Predictions of a model fitted to DFT for materials that may not exist:

We ran ML-DFT (r2SCAN) on a neutral Si vacancy in Nb6InSi [F4132] (Si-rich) and found that its E_f is 3.92 eV.

We ran ML-HSEsol on orthorhombic thallium lead trichloride [No. 63] (remark: without LO-TO splitting) and found that its maximum zone-center phonon frequency (no LO-TO splitting) is 210 cm⁻¹.

When monoclinic EuGdAuTe₃ [No. 15] is calculated with ML-r2SCAN+rVV10, the predicted band-gap energy is 0.18 eV.

We ran ML-r2SCAN+rVV10 with HSE06 band edges on a Ni(001)/La₂SiO₅(100) (X1 oxyorthosilicate structure) stack and found that its n-type Schottky barrier height is 2.67 eV.